Surrogate-model predictions

Pm-3m SrTiO3(110) on I4/mmm Th2N2Te(103) by ML-predicted r²SCAN+rVV10 → work of separation 1.4 J/m²
Fm-3m SnF3(110) on Fm-3m Mg2Sn(110) by ML-predicted r²SCAN+rVV10 → work of separation 1.8 J/m²
tetragonal WSi2(001) grown on tetragonal MoSi2(101) by ML-predicted r²SCAN+rVV10 → work of separation 3.2 J/m²
CsCl-type YbIn(100) grown on cubic K2Se(110) by ML-predicted r²SCAN+rVV10 (remark: this method failed a lab check: work of separation) → work of separation 0.8 J/m²
trigonal SnSe2(0001) grown on monoclinic Sc2Si2O7(110) by ML-predicted r²SCAN+rVV10 → work of separation 0.3 J/m²
cubic BaMoO3(100) grown on tetragonal VNi3(001) by ML-predicted r²SCAN+rVV10 → work of separation 3.2 J/m²
Sr(111) bonded to La2SiO5(100) by ML-predicted r²SCAN+rVV10 (remark: this method failed a lab check: a work of adhesion's change between two substrates) → work of separation 0.8 J/m²
hexagonal WN(0001) grown on tetragonal Ba2ZrO4(001) by ML-predicted r²SCAN+rVV10 (remark: this method failed a lab check: work of separation) → work of separation 1.3 J/m²
hexagonal TaS2(0001) grown on anti-ThCr2Si2-type Gd2BiO2(101) by ML-predicted r²SCAN+rVV10 → work of separation 1.5 J/m²
Fm-3m Mg2Ge(110) on P42/mnm TiO2(110) by ML-predicted r²SCAN+rVV10 → work of separation 1.7 J/m²
Pa-3 PtP2(100) on P-3m1 BaMg2Bi2(0001) by ML-predicted r²SCAN+rVV10 → work of separation 1.2 J/m²
Pm-3m MgPd(100) on P6222 NbGe2(0001) by ML-predicted r²SCAN+rVV10 → work of separation 3 J/m²